Within ML-DFT-HSE06, S on Sb's site in Al4SbAs3 (space group P-43m) (remark: further charges may be stable) is found to have a transition level above valence band (0/-1) of 1.62 eV.
Within ML-DFT-HSE06, Mg2 Mo1 O5 (space group C2/c) is found to have an electronic permittivity of 4.04.
Au1 Ba1 Pt2 (space group R3̄m) was studied in ML-DFT-r2SCAN, where its bulk modulus equals 106 GPa.
Within ML-r2SCAN with HSE06 band edges, a sulfur self-interstitial in S4 Si1 Sr2 (space group Pna2₁) (in the growth limit that most favours this defect) (remark: further charges may be stable) is found to have a formation energy with Fermi level in mid gap of 0.84 eV.
Br6 K2 Rb1 Tl3 (space group C2) was studied in ML-r2SCAN+rVV10, where its mean electron mass equals 0.64 electron masses.
C13H7ClN2O2 (space group P-1) was studied in an ML model of a calculation of effective masses (r2SCAN on HSE06's structure, without spin-orbit coupling), where its mean hole mass equals 6.4 mₑ.
Ba5 Ni1 O13 Re2 (space group P1̄) was studied in ML-r2SCAN+U, where its bulk modulus equals 105 GPa.
Within ML-r2SCAN+rVV10, the (0001) surface of Be2Al2O2S3 (space group P-3m1) is found to have an ionization potential of 6.10 eV.
Within ML-DFT-r2SCAN, Al1 Mg1 Rh1 Ti3 Zr3 (space group Pnnm) is found to have an estimated band gap of 0.00 eV.
the (100) Ag1 Au1 Ba4 O6 surface (space group Cmcm) (from the bulk band edges) was studied in ML-DFT-r2SCAN, where its ionization potential equals 2.74 eV.
glassy Ta2O5–ZrO2 (58.7 mol% Ta2O5, 41.3 mol% ZrO2) was studied in ML-r2SCAN+rVV10 (remark: a learned potential made the glass), where its density equals 7.15 g/cm³.
a Bi(0001)/C54-type TiSi₂(010) stack was studied in ML-r2SCAN+rVV10 (remark: this method failed a lab check), where its work of separation equals 0.84 J/m².
Within ML-HSE06 with spin–orbit coupling, Hg0.5625Zn0.4375S0.9375Te0.0625/In0.375Ga0.625As on ZnSe(110) (remark: this method failed a lab check) is found to have an electron barrier from the first layer into the second of 0.51 eV.
Cu1 Ni1 Pd1 Zn1 (space group F4̄3m) was studied in ML-DFT-r2SCAN, where its plasma frequency equals 5.54 eV.
Within ML-DFT-r2SCAN, the (211) surface of Pd3Sn (space group Pmmn) is found to have a work function of 4.72 eV.
amorphous SiO2/HfO2 with an oxide layer of U, at 3.6×10¹⁴ cations/cm² was studied in ML-DFT-r2SCAN (remark: a learned potential made the glass; this method failed a lab check; the HfO2 is largely crystalline), where its threshold shift equals -0.257 V.